These calculated values have been blurred a little, so none is exact.

The approximate HSE06 result for the migration energy (Em) parallel to [1 0 1] of tantalum interstitial migration in monoclinic zirconia (+5 charge state) (remark: The lowest form's or the saddle's largest moves, in the smaller cell and then in HSE06, add up to over 0.8 Å, so HSE06's value is less sure) is about 1.93 eV.
For the migration energy (Em) parallel to [0 0 1] of hafnium interstitial migration in α-quartz silica (+2 charge state) (remark: The lowest form's or the saddle's largest moves, in the smaller cell and then in HSE06, add up to over 0.8 Å, so HSE06's value is less sure; At the highest saddle the closed shell isn't the lowest electronic state), approximate r²SCAN yields about 1.45 eV.
With exchange and correlation described by approximate r²SCAN, the 3D migration barrier for nickel interstitial migration in zinc-blende indium phosphide (neutral) is about 0.85 eV.
The migration energy (Em) parallel to [0 0 1] obtained with approximate HSE06 for ruthenium interstitial migration in α-quartz germanium dioxide (+2 charge state, unpaired electrons: 2) (remark: If the spin changes on the way, to 4 unpaired electrons, the barrier in r2SCAN could be as low as 0.44 eV; If the spin changes on the way, to 4 unpaired electrons, the barrier in HSE06 could be as low as 0.42 eV) is about 0.87 eV.
According to approximate r²SCAN, the barrier to migration along the (0 0 1) plane for indium interstitial migration in rhombohedral lithium tantalate (+3 charge state) equals about 3.36 eV.
